Estimates, from a fitted model

Columns: ML-estimated linear thermal expansion coefficient [10⁻⁶/K]; ML-estimated formation energy [eV/atom]; ML-estimated Debye temperature θ_D [kelvin]; ML-estimated Young's modulus [GPa]
GaSrNaF₆ 17.6 -3.4 350 61
Sr₅Si₂P₆ 12.2 -1.1 320 73
Pd₂Cu₂Tl 16.3 -0.19 230 100
cubic GaSb₀.₆₁P₀.₃₉ (F4̄3m) 6.4 -0.33 320 100
Zr2SbS 10.2 -1.3 330 150
AuCs₃Cl₆ 40.7 -1.5 120 15
BaAs₂O₆ 9.0 -2.0 410 120
I41/amd Y0.778Tb0.219Bi0.0027Nd0.0003VO4 4.6 -3.2 450 130